Formula; Functional; Remark; Barrier height for holes going from the first layer to the second layer [eV]
In0.1875Al0.8125As0.8125Sb0.1875/AlAs0.5625Sb0.4375 on InP(001); ML-HSE06 + SOC; this method failed a lab check; -0.11
ZnCdSe (Zn content 50%)/AlGaSb (Al content 62.5%) grown on InP(001); ML-HSE06 + SOC; this method failed a lab check; -1.54
Ge/InAsP (P content 68.75%) grown on GaSb(001); ML-HSE06 + SOC; this method failed a lab check; 0.89
In0.8125Ga0.1875As/InAs on AlAs0.25Sb0.75(001); ML-HSE06 + SOC; this method failed a lab check; 0.00
SiGe (Ge content 68.75%)/SiGe (Ge content 50%) grown on Si(001); ML-HSE06 + SOC; this method failed a lab check; 0.21
AlGaAs (Al content 31.25%)/GaAsP (P content 56.25%) grown on In0.75Ga0.25As(001); ML-HSE06 + SOC; this method failed a lab check; -0.06
ZnO/In0.0625Al0.625Ga0.3125N grown on AlN(0001); ML-HSE06 + SOC; this method failed a lab check; 0.50
In0.1875Ga0.8125As/Al0.4375Ga0.5625As on GaAs(110); ML-HSE06 + SOC; this method failed a lab check; 0.36
Sn0.9375Ge0.0625/Si0.09375Ge0.90625 on Si0.21875Ge0.78125(001); ML-HSE06 + SOC; this method failed a lab check; 0.56
Hg0.3125Cd0.6875S0.125Te0.875/Hg0.625Zn0.375Te on InSb(001); ML-HSE06 + SOC; this method failed a lab check; -0.25
Al0.75Ga0.25N/In0.125Al0.375Ga0.5N on GaN(10−10); ML-HSE06 + SOC; this method failed a lab check; -0.30
SiGe (Ge content 28.125%)/SiSn (Sn content 12.5%) grown on Si0.25Ge0.75(001); ML-HSE06 + SOC; this method failed a lab check; 0.00
InP/In0.125Al0.875As0.6875Sb0.3125 grown on InP(001); ML-HSE06 + SOC; this method failed a lab check; -0.39
Al0.25Ga0.75As0.625Sb0.375/HgMgS (Hg content 68.75%) grown on InP(001); ML-HSE06 + SOC; this method failed a lab check; 1.18
AlAsP (P content 75%)/InAlP (In content 56.25%) grown on In0.75Al0.25As(001); ML-HSE06 + SOC; this method failed a lab check; 0.04
In0.8125Ga0.1875As/InAs0.4375P0.5625 on InP(001); ML-HSE06 + SOC; this method failed a lab check; 0.25
In0.4375Al0.0625Ga0.5P/CdMgS (Cd content 12.5%) grown on Si0.5Ge0.5(110); ML-HSE06 + SOC; this method failed a lab check; 1.93
HgCdTe (Hg content 62.5%)/MgTe grown on GaSb(110); ML-HSE06 + SOC; this method failed a lab check; 1.12
SiSn (Sn content 12.5%)/SiGe (Ge content 96.875%) grown on GaAs(001); ML-HSE06 + SOC; this method failed a lab check; -0.43
In0.1875Al0.125Ga0.6875As/InGaP (In content 43.75%) grown on GaP(001); ML-HSE06 + SOC; this method failed a lab check; 0.54
In0.375Al0.125Ga0.5P/InAlAs (In content 6.25%) grown on GaAs(001); ML-HSE06 + SOC; this method failed a lab check; -0.03
In0.3125Al0.6875As0.25P0.75/In0.4375Al0.0625Ga0.5P grown on GaAs0.8125Sb0.1875(001); ML-HSE06 + SOC; this method failed a lab check; -0.19
In0.125Al0.1875Ga0.6875As/InAlAs (In content 31.25%) grown on GaAs0.75Sb0.25(001); ML-HSE06 + SOC; this method failed a lab check; 0.27
GaP/In0.3125Al0.6875P on GaAs(001); ML-HSE06 + SOC; this method failed a lab check; 0.51
In0.4375Ga0.5625As0.625P0.375/Al0.3125Ga0.6875As0.75Sb0.25 on GaAs(110); ML-HSE06 + SOC; this method failed a lab check; -0.28
In0.9375Al0.0625As0.1875P0.8125/In0.25Al0.75As0.625Sb0.375 grown on InP(001); ML-HSE06 + SOC; this method failed a lab check; -0.46
InGaP (In content 56.25%)/In0.125Al0.1875Ga0.6875As0.125Sb0.875 grown on InAs(001); ML-HSE06 + SOC; this method failed a lab check; -0.57
AlAs/In0.3125Al0.5625Ga0.125P0.625Sb0.375 grown on InP(001); ML-HSE06 + SOC; this method failed a lab check; -0.40
CdSe/ZnSe grown on Hg0.0625Zn0.9375Te(001); ML-HSE06 + SOC; this method failed a lab check; -0.28
InAlAs (In content 43.75%)/Al0.625Ga0.375As0.5Sb0.5 grown on GaAs(110); ML-HSE06 + SOC; this method failed a lab check; -0.52
GaP/InAs0.625P0.375 on GaAs(001); ML-HSE06 + SOC; this method failed a lab check; -0.43
InGaAs (In content 12.5%)/HgCdS (Hg content 18.75%) grown on GaP(001); ML-HSE06 + SOC; this method failed a lab check; 1.26